Estimates, from a fitted model

Columns: ML-estimated phononic thermal conductivity [W/(m K)]; ML-estimated thermal conductivity λ [W/(m K)]
Cu0.01Te0.9Bi2S0.1Se2 = 0.68 0.70
HfSeS = 5.4 6.0
Ba2Zn2As3 = 1.45 1.2
NbBPd2 = 5.4 16
Ag3SiAs7 = 0.94 0.9
F-43m ZrMn4.61Ag0.39 = 7.7 4.0
GeSc2Se4 = 1.47 1.4
CrCdCuS3 (#216) = 2.56 1.4
Ce15.7Ta0.594W0.006Co67.8Cu15.9 = 6.3 16
P-3m1 KMg2Bi2 = 1.80 2.3
SrCo1.3Ni0.7As2 = 4.47 13
Nd0.98Sm0.02Zn5 (#191) = 3.20 22
SrPtS2 = 3.26 2.5
CsCdP = 1.64 1.8
Sr0.98Fe3.9Zn0.1Sb12.08 = 1.68 1.7
YbCd2Sn2 = 1.68 19
CdGa4Sb4S = 5.5 3.9
CdSnSb2 = 2.74 3.4
RbNaSe = 1.28 1.3
Na6BSb3 = 0.76 1.5
CoNiSb6 = 3.83 10
F-43m TmClSn = 3.18 16
NdS0.96Se0.04 = 17.6 29
La2Co12S7 = 4.07 2.0